Read every value below as a machine-learned estimate of what the stated method would give, not as a calculation or measurement. Some random noise has been added.

In this work, the complex binding energy for neutral pair from neutral constituents (positive = bound) for the $\mathrm{N_{As}}$–$\mathrm{N_{As}}$ pair in cubic GaAs at the estimated hybrid DFT (HSE06) level is 0.0 eV.
For one Ti atom in an interstitial position at the interface between Tl and Ge(110) (remark: an idealized interface), the interface segregation energy (lowest-energy interface site minus semiconductor bulk site) at the estimated DFT (r2SCAN) level of theory is -1.2 eV.
For interstitial Al next to interstitial Ni in HfO2 (Pca21), the pairing energy (energy cost of separating the pair) for neutral pair from neutral constituents expected from estimated hybrid DFT (HSE06) is about 0.1 eV.
The entry for a defect pair of Si-site Mg and Si-site H in zinc-blende Si0.5Ge0.5 (alloy in an ordered configuration) records the estimated hybrid DFT (HSE06) binding energy (positive if they attract) (between neutral defects) as 1.8 eV.
Density functional theory with estimated hybrid DFT (HSE06) puts the binding energy (positive if they attract) (between neutral defects) for the tungsten interstitial neighboring the silver interstitial (W$_{i}$–Ag$_{i}$) in C (No. 227) at 4.96 eV.
Method: estimated r²SCAN+rVV10; property: relaxed separation work; structure: a layer of Ru(0001) on a substrate of C-ended WC(0001) with P at an areal density of 6.2 nm^-2 sandwiched between them (remark: this method has passed no lab check, and failed one on pairs that react); value: about 1.8 J m⁻².
For the relaxed adhesion energy (work per area to split the interface, minimized over which surface keeps the impurity) for a layer of CuAu(101) on a substrate of WSi2(101) with a sheet density of 9.3e14 H atoms per cm² sandwiched between them (remark: not checked against measurements), the estimated DFT (r2SCAN) value is 1.7 J m⁻².
The value we adopt for the estimated r²SCAN+rVV10 relaxed work of separation of Mo2C(111) coated with In(101), with 11.2 Al atoms per square nanometre at the boundary (remark: this method has passed no lab check, and failed one on pairs that react) is 1.7 J m⁻².
Here the E_bind for neutral pair from neutral constituents (energy released on pairing) for cadmium at a substitutional site next to hydrogen in an interstitial position in α-Ge is given by estimated hybrid DFT (HSE06) as about 1.63 eV.
